Surrogate-model predictions

compound  method  remark  work of separation [J/m²]
P-6m2 TaN(10-10)/Pbam PbZrO3(001) interface  ML-estimated r2SCAN+rVV10  this method failed a lab check: work of separation  1.8
P6_3/mmc Zr(0001)/I4/mmm In(110) interface  ML-estimated r2SCAN+rVV10  -  2.6
Al3Sc(111) on top of tungsten carbide-structured TaN(10−10)  ML-estimated r2SCAN+rVV10  this method has passed no lab check, and failed one on pairs that react  2.1
P6_3/mmc NiAs(10-11)/P-42_1c Pd4Se(100) interface  ML-estimated r2SCAN+rVV10  -  3.1
Fm-3m Yb(110) on Fm-3m PbF2(111)  ML-estimated r2SCAN+rVV10  this method failed a lab check: work of separation  1.4
R-3m LaSb5O12(10-14)/P-4m2 AlGaAs2(100) [zincblende (110)] interface  ML-estimated r2SCAN+rVV10  -  1.6
Pm-3m TbHg(100)/Pnna GeAsSe(001) interface  ML-estimated r2SCAN+rVV10  this method failed a lab check: work of separation  2.8
I4/mmm In(101) on Pnnm RuP2(001)  ML-estimated r2SCAN+rVV10  this method failed a lab check: work of separation  2
Immm Nb3B4(001)/F-43m CdTe(100) interface  ML-estimated r2SCAN+rVV10  this method failed a lab check: work of separation  2.1
Fm-3m HfB12(111)/Fm-3m PtSn2(111) interface  ML-estimated r2SCAN+rVV10  -  1.7
Fm-3m Rh(111) on Fm-3m NaCl(100)  ML-estimated r2SCAN+rVV10  this method failed a lab check: work of separation  0.5
P-6m2 TaN(10-10) on I-42d CuBSe2(110)  ML-estimated r2SCAN+rVV10  this method failed a lab check: work of separation  0.6
I4/mmm Y2BiO2(101)/Cmcm NbB(111) interface  ML-estimated r2SCAN+rVV10  -  1.9
P6_3/mmc Co(10-11)/Im-3m Na(111) interface  ML-estimated r2SCAN+rVV10  -  1.5
F-43m InAs(111)A/R-3m TlBiS2(0001) interface  ML-estimated r2SCAN+rVV10  -  0.3
Pm-3m TaIr3(100)/P6_3mc BeO(10-10) interface  ML-estimated r2SCAN+rVV10  this method failed a lab check: work of separation  1.6
P6/mmm ThNi2(10-11)/C2/m Nb6C5(110) interface  ML-estimated r2SCAN+rVV10  -  3.5
P6_422 TaSi2(0001)/R-3 ZnGeO3(0001) interface  ML-estimated r2SCAN+rVV10  this method failed a lab check: work of separation  1.5
Pnma Cr3C2(100)/Fm-3m Pt(100) interface  ML-estimated r2SCAN+rVV10  -  5.5
P6_3/mmc Na3As(0001)/F-43m GaSb(111)A interface  ML-estimated r2SCAN+rVV10  -  0.7
R-3m KYS2(10-14) on R-3m NaHF2(01-12)  ML-estimated r2SCAN+rVV10  -  0.4
Fm-3m NiSi2(110) on R-3c Cr2O3(10-11)  ML-estimated r2SCAN+rVV10  this method failed a lab check: work of separation  1.6
Pnma ZrPtGe(100)/Pmmn Cu3Ge(001) interface  ML-estimated r2SCAN+rVV10  -  3.1
Pm-3m NiAl(110)/R-3m PtCoO2(01-12) interface  ML-estimated r2SCAN+rVV10  -  2.7
I4/mcm CuAl2(110) on Fm-3m Co(110)  ML-estimated r2SCAN+rVV10  -  4
R-3m Bi4Se3(0001) on Fdd2 Sr3P4(010)  ML-estimated r2SCAN+rVV10  this method failed a lab check: work of separation  0.5
P6_3mc CdSe(10-10)/R-3m B(10-11) interface  ML-estimated r2SCAN+rVV10  -  1.6
I4/m CsAgO(110)/I-42m Zr3GeO8(101) interface  ML-estimated r2SCAN+rVV10  -  1.3
Cmcm BaPd(010)/Fd-3m MgCu2(100) interface  ML-estimated r2SCAN+rVV10  -  1.4
Pm-3m LaPd3(111)/Fm-3m K2O(111) interface  ML-estimated r2SCAN+rVV10  this method failed a lab check: work of separation  0.9
P63/mmc Nb4AlC3(0001) on C2/m Nb2Se(001)  ML-estimated r2SCAN+rVV10  -  2.6
Pm-3m MgAu(100)/Cmcm ZrSi2(021) interface  ML-estimated r2SCAN+rVV10  -  2.2